Estimated by a model fitted to DFT

the Pm-3m VRh3(100)/Pm-3m LaPb3(100) interface was studied in estimated r²SCAN+rVV10, where its work of separation (WoS) equals 2.85 J/m^2.

the P6_3/mmc PtSb(10-10)/Pnma Cr3C2(001) interface was studied in estimated r²SCAN+rVV10, where its work of separation (WoS) equals 2.46 J/m^2.

the Pm-3n Nb3Ge(110)/R-3m CdCN2(01-12) interface was studied in estimated r²SCAN+rVV10 (remark: this method failed a lab check: work of separation), where its work of separation (WoS) equals 2.13 J/m^2.

the P2_1/m ZrTe3(001)/P-3m1 Nd2O2Se(01-11) interface was studied in estimated r²SCAN+rVV10 (remark: this method failed a lab check: work of separation), where its work of separation (WoS) equals 0.52 J/m^2.

the P6_3/mmc Os(0001)/R-3m KDyS2(10-14) interface was studied in estimated r²SCAN+rVV10 (remark: this method failed a lab check: work of separation), where its work of separation (WoS) equals 1.43 J/m^2.

P42/mnm IrO2(100) on Ccce AuSn4(001) was studied in estimated r²SCAN+rVV10, where its work of separation (WoS) equals 1.96 J/m^2.

P42/mnm MgF2(100) on P63/mmc LiO(10-12) was studied in estimated r²SCAN+rVV10, where its work of separation (WoS) equals 1.58 J/m^2.

Pm-3m HoHg(110) on Pnma SnSe(100) was studied in estimated r²SCAN+rVV10 (remark: this method failed a lab check: work of separation), where its work of separation (WoS) equals 1.46 J/m^2.

the P-42_1c Pd4S(001)/Fm-3m Ni(100) interface was studied in estimated r²SCAN+rVV10, where its work of separation (WoS) equals 3.65 J/m^2.

Within estimated r²SCAN+rVV10, the Pm-3m BaNbO3(110)/P4_2/mnm MnO2(110) interface (remark: this method failed a lab check: work of separation) is found to have a work of separation (WoS) of 1.68 J/m^2.

Within estimated r²SCAN+rVV10, Im-3m Li(110) on I4/mmm Pt2Si(112) is found to have a work of separation (WoS) of 2.77 J/m^2.

Within estimated r²SCAN+rVV10, the Pm-3m Rb3AuO(110)/Pnma CsPbBr3(010) interface is found to have a work of separation (WoS) of 0.79 J/m^2.

a film of Mg(0001) on SrSnO3(001) was studied in estimated r²SCAN+rVV10 (remark: this method failed a lab check: a work of adhesion's change between two substrates), where its interfacial cleavage energy equals 2.71 J/m^2.

the F-43m BeS(110)/R-3 MgPdF6(01-12) interface was studied in estimated r²SCAN+rVV10, where its work of separation (WoS) equals 0.81 J/m^2.

Fddd TiSi2(001) on F-43m InAs(111)A was studied in estimated r²SCAN+rVV10 (remark: this method failed a lab check: work of separation), where its work of separation (WoS) equals 1.61 J/m^2.

P63/mmc Sr(0001) on P-3m1 Ac2O3(01-11) was studied in estimated r²SCAN+rVV10 (remark: this method failed a lab check: work of separation), where its work of separation (WoS) equals 0.77 J/m^2.

I-43d Y2C3(100) on Cmcm CaAg(001) was studied in estimated r²SCAN+rVV10, where its work of separation (WoS) equals 1.6 J/m^2.

Within estimated r²SCAN+rVV10, the Pnma Ni3B(001)/R-3m MgCN2(01-12) interface (remark: this method failed a lab check: work of separation) is found to have a work of separation (WoS) of 1.37 J/m^2.

the Fm-3m Pt(111)/F-43m NdPdBi(110) interface was studied in estimated r²SCAN+rVV10 (remark: this method failed a lab check: work of separation), where its work of separation (WoS) equals 3.05 J/m^2.

the Im-3m Cs(111)/F-43m CuI(111)B interface was studied in estimated r²SCAN+rVV10 (remark: this method failed a lab check: work of separation), where its work of separation (WoS) equals 0.85 J/m^2.

a film of Y(0001) on 4H-type SiC(10−10) was studied in estimated r²SCAN+rVV10 (remark: this method failed its lab check), where its interfacial cleavage energy equals 3.68 J/m^2.

Within estimated r²SCAN+rVV10, the F-43m GaAs(110)/P2_1/c LaTaO4(001) interface is found to have a work of separation (WoS) of 0.73 J/m^2.

the I4/mmm NbPd3(112)/P-3m1 La2O2Se(0001) interface was studied in estimated r²SCAN+rVV10 (remark: this method failed a lab check: work of separation), where its work of separation (WoS) equals 1.71 J/m^2.

Within estimated r²SCAN+rVV10, the P4/nmm HfSiS(001)/Fm-3m Cu(111) interface is found to have a work of separation (WoS) of 1.18 J/m^2.